# Neural-network predictions for materials that may not exist (not simulated directly)

ML-r2SCAN+U gives TiSb2O6 [P42/mnm] a hydrostatic bulk modulus of 190 GPa. ML-r²SCAN gives Ir4Pd5 [I4/mmm] a hydrostatic bulk modulus of 260 GPa. ML-r²SCAN gives Ba8Zr2Zn4Sn [I4mm] a hydrostatic bulk modulus of 22 GPa. ML-r²SCAN predicts that LaPd5Al2 [I4/mmm] has a hydrostatic bulk modulus of 133 GPa. ML-r²SCAN predicts that CeYMn4Ag2 [Fmmm] has a hydrostatic bulk modulus of 66 GPa. ML-r²SCAN gives Cr3Sn4O12 [Im-3] a hydrostatic bulk modulus of 214 GPa. ML-r²SCAN predicts that Ag3PdF8 [C222] has a hydrostatic bulk modulus of 26 GPa. ML-r²SCAN gives BaSr2F8 [C2/m] a hydrostatic bulk modulus of 58 GPa. ML-r²SCAN predicts that Tm3Co4Ge4 [C2/m] has a hydrostatic bulk modulus of 113 GPa. ML-r²SCAN predicts that Mo2Fe3Al [P63/mmc] has a hydrostatic bulk modulus of 187 GPa. ML-r2SCAN+rVV10 predicts that SrNi4Bi12 [Im-3] has a hydrostatic bulk modulus of 68 GPa. ML-r²SCAN gives Sr6CaMg2 [C2/m] a hydrostatic bulk modulus of 15 GPa. ML-r²SCAN predicts that ZrPtGa2Al [Imm2] has a hydrostatic bulk modulus of 135 GPa. ML-r2SCAN+rVV10 gives PS [Immm] a hydrostatic bulk modulus of 12 GPa. ML-r²SCAN gives BeCu2Ge2 [I4/mmm] a hydrostatic bulk modulus of 103 GPa. ML-r²SCAN predicts that TaCrFe2Si2 [P4mm] has a hydrostatic bulk modulus of 179 GPa. ML-r²SCAN predicts that YScAg2Pd4 [I4mm] has a hydrostatic bulk modulus of 121 GPa. ML-r2SCAN+rVV10 predicts that C4H10BaN8O6 [P-1] has a hydrostatic bulk modulus of 24 GPa. ML-r²SCAN gives HfMn6Rh6 [Amm2] a hydrostatic bulk modulus of 165 GPa. ML-r²SCAN gives Y8ZnCo4Pd3C4 [I-4m2] a hydrostatic bulk modulus of 106 GPa. ML-r²SCAN gives La2CuPd7 [P4mm] a hydrostatic bulk modulus of 122 GPa. ML-r2SCAN+U predicts that Sb2O3 [R-3c] has a hydrostatic bulk modulus of 14 GPa. ML-r²SCAN predicts that MnNb3S6 [P6322] has a hydrostatic bulk modulus of 69 GPa. ML-r²SCAN predicts that Cu3Ru8 [Pm-3m] has a hydrostatic bulk modulus of 271 GPa. ML-r2SCAN+rVV10 gives Sr3Sb5Te3As2 [C2/m] a hydrostatic bulk modulus of 40 GPa. ML-r²SCAN gives VNiPt2 [Cmcm] a hydrostatic bulk modulus of 245 GPa. ML-r²SCAN predicts that Ni4Pt4Cu5 [I4/m] has a hydrostatic bulk modulus of 206 GPa. ML-r²SCAN predicts that GaON [C2/m] has a hydrostatic bulk modulus of 106 GPa. ML-r²SCAN gives LaTiPO [P4/nmm] a hydrostatic bulk modulus of 86 GPa. ML-r²SCAN gives CuNb2O6 [P-1] a hydrostatic bulk modulus of 95 GPa. ML-r²SCAN predicts that TbDyCo2Si2C [R-3m] has a hydrostatic bulk modulus of 137 GPa. ML-r²SCAN predicts that Mn2Pd4AlSn [R-3m] has a hydrostatic bulk modulus of 146 GPa.